Neural-network predictions.

Formula & Functional & Remark & Schottky barrier Φ$_n$ [eV] \\
\hline
monolayer PtSe$_2$/Ni(111) & ML-r2SCAN+rVV10 with HSE06 band edges & this method failed a lab check & 1.12 \\
monolayer MoSSe (S side down)/Pb(100) & ML-r2SCAN+rVV10 with HSE06 band edges & this method failed a lab check & 0.27 \\
monolayer WSi$_2$N$_4$/Td-MoTe$_2$ & ML-r2SCAN+rVV10 with HSE06 band edges & this method failed a lab check & 1.68 \\
monolayer Bi$_2$Se$_3$/Ru(10$\bar{1}$0) & ML-r2SCAN+rVV10 with HSE06 band edges & this method failed a lab check & -0.45 \\
monolayer PtS$_2$/Pd(100) & ML-r2SCAN+rVV10 with HSE06 band edges & this method failed a lab check & 1.23 \\
monolayer BiOCl/Bi(0001) & ML-r2SCAN+rVV10 with HSE06 band edges & this method failed a lab check & -0.16 \\
monolayer SnO/Re(0001) & ML-r2SCAN+rVV10 with HSE06 band edges & this method failed a lab check & 1.59 \\
monolayer WSe2 on In(101) & ML-r2SCAN+rVV10 with HSE06 band edges & this method failed a lab check & 0.52 \\